Surrogate-model predictions

| Crystal | Space group | Case | Theory | Remark | Result |
|---|---|---|---|---|---|
| α-Al2O3 | - | Sn replacing an Al atom beside F substituting for O | ML-HSE06 | - | neutral complex dissociation energy 3.73 eV |
| wurtzite GaN | - | P on Ga's site next to interstitial H | ML-predicted HSE06 | - | binding energy with pair and constituents neutral 2.23 eV |
| HfO2 | Pca21 | single W atom replacing Hf next to Lu at a site normally held by Hf | estimated HSE06 | - | complex binding energy for total charge +1 0.47 eV |
| Sc2O3 | Ia-3 | interstitial Pd diffusion, bixbyite, charge +2 | estimated r2SCAN | - | activation energy for migration 1.85 eV |
| SiGe, ordered as zinc blende (the real alloy is random) | - | Ag on the Si site next to interstitial H | ML-HSE06 | shallow levels aren't counted | 0/-1 ionization level above the VBM 0.55 eV |
| α-quartz SiO2 | - | nearest-neighbor pair of a Si interstitial and P on the Si site | ML-predicted HSE06 | - | pair binding energy for a Fermi level at the conduction band's bottom 1.25 eV |
| GaAs | - | Cd(i) in the +2 charge state, zinc-blende | ML-estimated r2SCAN | - | long-range migration barrier 0.56 eV |
| α-quartz GeO2 | P3121 | complex of a Mg atom occupying a Ge site and Y in place of one Ge atom | surrogate HSE06 | - | binding energy (attraction positive) for Mg_Ge(-1) + Y_Ge(-1) → Mg_Ge–Y_Ge(-2) 0.2 eV |
| indium gallium zinc oxide InGaZnO4 | P2/m, No. 10 | pair made of a tin atom occupying an indium lattice site and a vanadium interstitial, long-range-ordered alloy | estimated hybrid DFT (HSE06) | shallow levels aren't counted | (+2/+1) double donor level above the valence band 2.52 eV |
| hafnon, HfSiO4 | - | La on the Hf site paired with a Zn_Hf substitution | ML-predicted HSE06 | - | binding energy (positive if they attract) (La_Hf(-1) + Zn_Hf(-1) → La_Hf–Zn_Hf(-2)) 0.12 eV |
| zinc-blende ZnSe | - | complex of Li on the Zn site and P on the Se site | ML-estimated HSE06 | - | binding energy (positive if they attract) (between neutral defects) 1.05 eV |
| h-BN | P63/mmc | As replacing a N atom paired with Li in place of one B atom | surrogate HSE06 | shallow levels aren't counted | +1/0 level relative to the VBM 2.04 eV |
| 4H-SiC | - | nearest-neighbor pair of a F atom at an interstitial site and a S atom occupying a Si site | surrogate HSE06 | shallow levels aren't counted | transition level above valence band (0/-1) 2.63 eV |
| ZnS | F-43m | Ti_Zn bound to a nearest-neighbour Zn vacancy with charge 0, zinc-blende | ML-estimated r2SCAN | - | rate-limiting migration barrier 1.49 eV |
| Hf0.5Zr0.5O2 in hafnia's polar orthorhombic form, with Hf and Zr in alternate (001) planes | - | substitutional carbon on the oxygen sublattice next to tellurium at an oxygen site | surrogate HSE06 | shallow levels aren't counted | +6/+4 ionization level above the VBM 2.55 eV |
| β-Ga2O3 | C2/m | nearest-neighbour pair of substitutional Be on the Ga site and As substituting for O | ML-estimated HSE06 | - | binding energy (positive if they attract) (between neutral defects) 2.2 eV |